Q: What does an ML model of a learned potential give for amorphous Ge37As14Si5Se44?
A: The mass density (ρ) is 4.47 g cm⁻³.

Task: estimate the ML-r²SCAN+rVV10 with HSE06 band edges result for F-43m GaAs(100) on P63/mmc BaAgP(10-10).
Answer: valence band offset (GaAs relative to BaAgP) -0.42 eV

Q: What does ML-r²SCAN+rVV10 with HSE06 band edges give for monolayer ZrS₂ on an In(001) electrode (remark: this method failed a lab check)?
A: The Schottky barrier height for electrons is 0.31 eV.

Task: estimate the ML-r²SCAN+rVV10 result for a two-layer ZrTe₃ slab (remark: this method failed a lab check).
Answer: energy per unit area required to separate the layers 0.376 J m⁻²

Q: What does ML-r²SCAN+rVV10 give for AgAlSe₂(101) on top of SiGe(110) (remark: this method failed a lab check)?
A: The work per unit area to separate the interface into two free surfaces is 1.12 J m⁻².

Q: What does ML-r²SCAN+rVV10 give for amorphous Ge43Ga40Se17 (remark: a learned potential made the glass)?
A: The formation energy E_f is -0.06 eV/atom.

Q: What does ML-r²SCAN+rVV10 with HSE06 band edges give for P63/mmc Be(0001) on I41/amd GdVO4(100) (remark: this method failed a lab check; 4f levels left out)?
A: The Schottky barrier height for electrons is 0.45 eV.

Task: estimate the ML-r²SCAN+rVV10 result for LaY3NiTe4 [Fmmm].
Answer: Drude plasma energy ħΩ_p 1.59 eV

Task: estimate the ML-r²SCAN with hybrid band edges result for amorphous Si0.7In0.3O1.85 on Ge (remark: a learned potential made the glass; this method failed a lab check).
Answer: conduction band offset (Si₀.₇In₀.₃O₁.₈₅ relative to Ge) 1.90 eV

Task: estimate the ML-r²SCAN+rVV10 with HSE06 band edges result for monolayer PdSe2 on Cu(111) (remark: this method failed a lab check).
Answer: Schottky barrier height for electrons 0.91 eV

Task: estimate the ML-r²SCAN result for crystalline HfTi on amorphous HfO2 (remark: a learned potential made the glass; this method failed a lab check).
Answer: Φm,eff 3.59 eV

Q: What does ML-r²SCAN+rVV10 give for monolayer ZrSe₂ on a Ta(110) electrode?
A: The work of adhesion W_adh for rigid separation is 2.31 J m⁻².

Q: What does ML-r²SCAN+rVV10 give for monoclinic C₄H₉NO₄S [Pc]?
A: The effective mass of a hole (m*h) is 9.0 m_0.

Task: estimate the ML-r²SCAN result for the GaP(001)–V₅Si₃ interface.
Answer: interfacial energy 1.22 J m⁻²

Q: What does ML-r²SCAN+rVV10 give for tetragonal MgRh₂Bi [I4/mmm]?
A: The G-modulus is 57 GPa.

Q: What does ML-r²SCAN with hybrid band edges give for a monolayer MoS₂ channel with an a-Zr₀.₆La₀.₄Te₁.₈ dielectric (remark: a learned potential made the glass; this method failed a lab check)?
A: The conduction band offset (Zr₀.₆La₀.₄Te₁.₈ relative to MoS₂) is 1.52 eV.

Task: estimate the ML-r²SCAN+rVV10 result for HoHg(100) on top of TbZn(100), lattice match 2 (remark: this method failed a lab check).
Answer: work per unit area to separate the interface into two free surfaces 2.77 J m⁻²

Q: What does ML-r²SCAN+rVV10 with HSE06 band edges give for the CaZrO₃(001)/RbLuO₂(0001) interface?
A: The valence band offset (CaZrO₃ relative to RbLuO₂) is -4.41 eV.

Task: estimate the ML-r²SCAN result for rhombohedral CaCs₆F₈ [R3̄] (remark: without LO-TO splitting).
Answer: highest Γ-point phonon frequency 347 cm^-1

Q: What does ML-r²SCAN give for orthorhombic BiGaS₃ [Pnma]?
A: The K0 is 26.1 GPa.

Q: What does ML-r²SCAN give for MgCrIrO4 [Imma]?
A: The E_form is -1.94 eV/atom.

Q: What does ML-r²SCAN+rVV10 give for melt-quenched amorphous Al₀.₅₁Ba₀.₃₁Hf₀.₁₈O₁.₄₄ (remark: a learned potential made the glass)?
A: The Young's modulus is 78 GPa.

Task: estimate the ML-r²SCAN result for orthorhombic Ti₅Rh₄Pd [Pmmm].
Answer: Drude plasma energy ħΩ_p 4.32 eV

Task: estimate the ML-HSE result for monoclinic LiGdCu₆O₈ [P2/m].
Answer: estimated VBM–CBM gap 2.49 eV

Q: What does ML-r²SCAN+rVV10 with HSE06 band edges give for Zr₂N₂S(0001) contacted by V(110) (remark: this method failed a lab check)?
A: The Schottky barrier height for electrons is -0.26 eV.

Task: estimate the ML-r²SCAN+rVV10 with HSE06 band edges result for Fm-3m Na2O(111) on Fm-3m LaN(100).
Answer: valence band offset (Na₂O relative to LaN) -2.01 eV

Task: estimate the ML-HSEsol result for monoclinic Mg₂Hg₂TeS₃ [C2].
Answer: εs 11.3

Q: What does ML-r²SCAN give for monoclinic TaW₂GeSi₅ [C2]?
A: The estimated VBM–CBM gap is 0.00 eV.

Q: What does ML-r²SCAN give for hexagonal SrCaAg₂As₂ [P6̄2m]?
A: The estimated VBM–CBM gap is 0.00 eV.

Task: estimate the ML-r²SCAN+rVV10 result for melt-quenched amorphous Te₀.₆₈Sb₀.₂₂Ge₀.₁ (remark: a learned potential made the glass).
Answer: Young's modulus 21.2 GPa

Q: What does ML-HSE give for a (001)-oriented surface of monoclinic BaBiBS₄ [C2/m] (from the bulk band edges)?
A: The E_vac − E_VBM is 5.94 eV.

Q: What does ML-r²SCAN+rVV10 give for trigonal SiO₂(011̄1) on top of LiI(100) (remark: this method failed a lab check)?
A: The work per unit area to separate the interface into two free surfaces is 0.96 J m⁻².